Learned estimates of DFT results.

SrZr0.75Ti0.25O3/Ba0.5Pb0.5Hf0.25Ti0.75O3 on YInO3(001)
functional: an ML model of a dielectric-dependent hybrid with spin–orbit coupling
remark: this method failed a lab check
barrier height for electrons going from SrZr0.75Ti0.25O3 to Ba0.5Pb0.5Hf0.25Ti0.75O3: -1.04 eV

CaHfO3/SrTiO3 on SrTiO3(001)
functional: an ML model of a dielectric-dependent hybrid with spin–orbit coupling
remark: this method failed a lab check
barrier height for electrons going from CaHfO3 to SrTiO3: -2.64 eV

PbTiO3/CaHf0.75Ti0.25O3 on SrTiO3(001)
functional: an ML model of a dielectric-dependent hybrid with spin–orbit coupling
remark: this method failed a lab check
barrier height for electrons going from PbTiO3 to CaHf0.75Ti0.25O3: 1.29 eV

BiLuO3/Ba0.5Sr0.5Zr0.75Sn0.25O3 on KNbO3(001)
functional: an ML model of a dielectric-dependent hybrid with spin–orbit coupling
remark: this method failed a lab check
barrier height for electrons going from BiLuO3 to Ba0.5Sr0.5Zr0.75Sn0.25O3: 0.93 eV

SrGeO3/K0.5Na0.5TaO3 on Ba0.5Pb0.5TiO3(001)
functional: an ML model of a dielectric-dependent hybrid with spin–orbit coupling
remark: this method failed a lab check
barrier height for electrons going from SrGeO3 to K0.5Na0.5TaO3: 1.43 eV

K0.5Ag0.5SbO3/SrSn0.25Ti0.75O3 on YScS3(001)
functional: an ML model of a dielectric-dependent hybrid with spin–orbit coupling
remark: this method failed a lab check
barrier height for electrons going from K0.5Ag0.5SbO3 to SrSn0.25Ti0.75O3: 2.21 eV

β-AlIn0.5Ga0.5O3/β-Al0.75Ga1.25O3 on β-Ga2O3(010)
functional: an ML model of a dielectric-dependent hybrid with spin–orbit coupling
remark: this method failed a lab check
barrier height for electrons going from β-AlIn0.5Ga0.5O3 to β-Al0.75Ga1.25O3: 0.74 eV

BaTiO3/AgTa0.5Nb0.5O3 on SrTiO3(001)
functional: an ML model of a dielectric-dependent hybrid with spin–orbit coupling
remark: this method failed a lab check
barrier height for electrons going from BaTiO3 to AgTa0.5Nb0.5O3: -0.17 eV

Ba0.5Pb0.5ZrO3/KTaO3 on SrSnO3(001)
functional: an ML model of a dielectric-dependent hybrid with spin–orbit coupling
remark: this method failed a lab check
barrier height for electrons going from Ba0.5Pb0.5ZrO3 to KTaO3: -1.13 eV

PbTiO3/LaYO3 on Ba0.5Sr0.5Zr0.25Sn0.75O3(001)
functional: an ML model of a dielectric-dependent hybrid with spin–orbit coupling
remark: this method failed a lab check
barrier height for electrons going from PbTiO3 to LaYO3: 3.51 eV

AgTa0.25Nb0.75O3/BiScO3 on Ba0.5Pb0.5Hf0.25Sn0.75O3(001)
functional: an ML model of a dielectric-dependent hybrid with spin–orbit coupling
remark: this method failed a lab check
barrier height for electrons going from AgTa0.25Nb0.75O3 to BiScO3: 0.97 eV

LaAl0.25Y0.75O3/KTa0.5Sb0.5O3 on NdScO3(001)
functional: an ML model of a dielectric-dependent hybrid with spin–orbit coupling
remark: this method failed a lab check
barrier height for electrons going from LaAl0.25Y0.75O3 to KTa0.5Sb0.5O3: -2.28 eV

KNbO3/Ba0.5Sr0.5TiO3 on AgTaO3(001)
functional: an ML model of a dielectric-dependent hybrid with spin–orbit coupling
remark: this method failed a lab check
barrier height for electrons going from KNbO3 to Ba0.5Sr0.5TiO3: 0.62 eV

β-Al0.75In0.5Ga0.75O3/β-Al0.5Ga1.5O3 on β-Al0.75Ga1.25O3(001)
functional: an ML model of a dielectric-dependent hybrid with spin–orbit coupling
remark: this method failed a lab check
barrier height for electrons going from β-Al0.75In0.5Ga0.75O3 to β-Al0.5Ga1.5O3: 0.44 eV

β-Al1.5Ga0.5O3/β-Al0.5In0.25Ga1.25O3 on β-Al0.75In0.25GaO3(010)
functional: an ML model of a dielectric-dependent hybrid with spin–orbit coupling
remark: this method failed a lab check
barrier height for electrons going from β-Al1.5Ga0.5O3 to β-Al0.5In0.25Ga1.25O3: -1.25 eV

Ba0.5Sr0.5Sn0.25Ge0.75O3/KNbO3 on BaTi0.25Ge0.75O3(001)
functional: an ML model of a dielectric-dependent hybrid with spin–orbit coupling
remark: this method failed a lab check
barrier height for electrons going from Ba0.5Sr0.5Sn0.25Ge0.75O3 to KNbO3: 0.66 eV

AgTa0.75Sb0.25O3/LaYO3 on SrTiO3(001)
functional: an ML model of a dielectric-dependent hybrid with spin–orbit coupling
remark: this method failed a lab check
barrier height for electrons going from AgTa0.75Sb0.25O3 to LaYO3: 3.08 eV

PbSnO3/PbHf0.5Ti0.5O3 on SrTiO3(001)
functional: an ML model of a dielectric-dependent hybrid with spin–orbit coupling
remark: this method failed a lab check
barrier height for electrons going from PbSnO3 to PbHf0.5Ti0.5O3: 0.37 eV

β-Al1.25In0.25Ga0.5O3/β-Al0.25In0.5Ga1.25O3 on β-Al1.25In0.5Ga0.25O3(010)
functional: an ML model of a dielectric-dependent hybrid with spin–orbit coupling
remark: this method failed a lab check
barrier height for electrons going from β-Al1.25In0.25Ga0.5O3 to β-Al0.25In0.5Ga1.25O3: -1.01 eV

CaSnO3/Sr0.5Pb0.5ZrO3 on KTaO3(001)
functional: an ML model of a dielectric-dependent hybrid with spin–orbit coupling
remark: this method failed a lab check
barrier height for electrons going from CaSnO3 to Sr0.5Pb0.5ZrO3: 0.97 eV

PbTiO3/K0.5Ag0.5TaO3 on BaTiO3(001)
functional: an ML model of a dielectric-dependent hybrid with spin–orbit coupling
remark: this method failed a lab check
barrier height for electrons going from PbTiO3 to K0.5Ag0.5TaO3: 0.28 eV

β-Ga2O3/β-In0.5Ga1.5O3 on β-AlGaO3(010)
functional: an ML model of a dielectric-dependent hybrid with spin–orbit coupling
remark: this method failed a lab check
barrier height for electrons going from β-Ga2O3 to β-In0.5Ga1.5O3: -0.59 eV

Ba0.5Sr0.5HfO3/YGaO3 on LaAlO3(001)
functional: an ML model of a dielectric-dependent hybrid with spin–orbit coupling
remark: this method failed a lab check
barrier height for electrons going from Ba0.5Sr0.5HfO3 to YGaO3: 0.48 eV

LaScO3/PbZr0.5Ti0.5O3 on PrScO3(001)
functional: an ML model of a dielectric-dependent hybrid with spin–orbit coupling
remark: this method failed a lab check
barrier height for electrons going from LaScO3 to PbZr0.5Ti0.5O3: -2.13 eV

La0.5Bi0.5Sc0.75In0.25O3/K0.5Na0.5NbO3 on Ba0.5Sr0.5Sn0.25Ge0.75O3(001)
functional: an ML model of a dielectric-dependent hybrid with spin–orbit coupling
remark: this method failed a lab check
barrier height for electrons going from La0.5Bi0.5Sc0.75In0.25O3 to K0.5Na0.5NbO3: -1.72 eV

β-Al0.25Ga1.75O3/β-In0.5Ga1.5O3 on β-Al0.25In0.25Ga1.5O3(−201)
functional: an ML model of a dielectric-dependent hybrid with spin–orbit coupling
remark: this method failed a lab check
barrier height for electrons going from β-Al0.25Ga1.75O3 to β-In0.5Ga1.5O3: -0.26 eV

β-Al0.5In0.25Ga1.25O3/β-Al1.5In0.25Ga0.25O3 on β-Al0.75Ga1.25O3(001)
functional: an ML model of a dielectric-dependent hybrid with spin–orbit coupling
remark: this method failed a lab check
barrier height for electrons going from β-Al0.5In0.25Ga1.25O3 to β-Al1.5In0.25Ga0.25O3: 0.71 eV

PbSnO3/SrZrO3 on PbSnO3(001)
functional: an ML model of a dielectric-dependent hybrid with spin–orbit coupling
remark: this method failed a lab check
barrier height for electrons going from PbSnO3 to SrZrO3: 1.86 eV

K0.5Na0.5TaO3/LaAl0.5Lu0.5O3 on SrTiO3(001)
functional: an ML model of a dielectric-dependent hybrid with spin–orbit coupling
remark: this method failed a lab check
barrier height for electrons going from K0.5Na0.5TaO3 to LaAl0.5Lu0.5O3: 3.00 eV

Ba0.5Pb0.5Hf0.5Ti0.5O3/LaAl0.25Sc0.75O3 on SrZr0.5Hf0.5O3(001)
functional: an ML model of a dielectric-dependent hybrid with spin–orbit coupling
remark: this method failed a lab check
barrier height for electrons going from Ba0.5Pb0.5Hf0.5Ti0.5O3 to LaAl0.25Sc0.75O3: 2.08 eV

BaHf0.25Ti0.75O3/LaScO3 on KTa0.25Nb0.75O3(001)
functional: an ML model of a dielectric-dependent hybrid with spin–orbit coupling
remark: this method failed a lab check
barrier height for electrons going from BaHf0.25Ti0.75O3 to LaScO3: 2.80 eV

PbZr0.25Ti0.75O3/K0.5Na0.5TaO3 on SrTiO3(001)
functional: an ML model of a dielectric-dependent hybrid with spin–orbit coupling
remark: this method failed a lab check
barrier height for electrons going from PbZr0.25Ti0.75O3 to K0.5Na0.5TaO3: 0.34 eV